Approximate values from a learned model for possibly hypothetical materials

Calculations on HfO2(−111) (baddeleyite structure) covered by Fe(110) with ML-r2SCAN+rVV10 with HSE06 band edges yield an n-type Schottky barrier height of 1.89 eV.